These calculated values have been blurred a little, so none is exact

HfO2 in P21/c, P migration by the interstitial mechanism, monoclinic, charge -1
functional: approximate DFT (r2SCAN)
energy barrier for migration within the (1 0 0) plane: 1.18 eV